ML estimates for real and hypothetical materials (not calculations):

GaCs3As2 (No. 14), As self-interstitial
functional: ML-r2SCAN+rVV10 with HSE06 band edges
remark: further charges may be stable
(+/0) defect level above the top of the valence band: 0.25 eV

Ta2FeCoGeSb (I212121), Ta on Sb's site
functional: ML-DD-RSH-CAM
remark: further charges may be stable
(+/0) defect level above the top of the valence band: 0.38 eV

AlKRb2As2 (No. 164), K self-interstitial
functional: ML-DFT-HSE06
remark: further charges may be stable
(+/0) defect level above the top of the valence band: 1.20 eV

MgGdN3O4 (No. 1), S atom occupying a N lattice site
functional: ML-DFT-HSE06
remark: further charges may be stable
(+/0) defect level above the top of the valence band: 2.36 eV

scandium orthoaluminate (No. 62), Zr atom occupying a Sc lattice site
functional: ML-DFT-HSE06
remark: further charges may be stable
(+/0) defect level above the top of the valence band: 5.72 eV

NaYMgWO6 (P21), interstitial O
functional: ML-DFT-HSE06
remark: further charges may be stable
(+/0) defect level above the top of the valence band: 1.44 eV

ordered Mg0.2Cd0.8Te (No. 156), Cd self-interstitial
functional: ML-DFT-HSE06
remark: further charges may be stable
(+/0) defect level above the top of the valence band: 1.34 eV

Hf2YF11 (No. 72), Y vacancy
functional: ML-r2SCAN with HSE06 band edges
remark: further charges may be stable
(+/0) defect level above the top of the valence band: 1.54 eV

Hf2SrF10 (No. 15), F vacancy
functional: ML-r2SCAN with HSE06 band edges
remark: further charges may be stable
(+/0) defect level above the top of the valence band: 7.49 eV

ordered Sn0.5Ge0.5O2 (No. 109), Sb atom occupying a Sn lattice site
functional: ML-r2SCAN with HSE06 band edges
remark: further charges may be stable
(+/0) defect level above the top of the valence band: 3.04 eV

Rb2ReO4 (C2/m), interstitial H
functional: ML-r2SCAN with HSE06 band edges
remark: further charges may be stable
(+/0) defect level above the top of the valence band: 1.24 eV

CsSmC2O6 (No. 15), Zr atom occupying a Sm lattice site
functional: ML-DFT-HSE06
remark: further charges may be stable; 4f levels left out
(+/0) defect level above the top of the valence band: 4.34 eV

Th2CsSb3 (No. 164), Th-on-Sb antisite defect
functional: ML-DFT-HSE06
remark: further charges may be stable
(+/0) defect level above the top of the valence band: 0.54 eV

CaNi3(CO3)4 (R32), Ca on Ni's site
functional: ML-DFT-HSE06
remark: further charges may be stable
(+/0) defect level above the top of the valence band: 0.52 eV

SnCdCu2Se3S (No. 8), Bi atom occupying a Sn lattice site
functional: ML-DFT-HSE06
remark: further charges may be stable
(+/0) defect level above the top of the valence band: 0.48 eV

Al5O9B (No. 36), H in an interstitial position
functional: ML-DD-RSH-CAM
remark: further charges may be stable
(+/0) defect level above the top of the valence band: 6.55 eV